formula & symmetry & functional & permittivity at 633 nm (ε2) \\
\hline
AlHf$_2$Si$_2$ & I4/mmm & ML-DFT-r2SCAN & 21.1 \\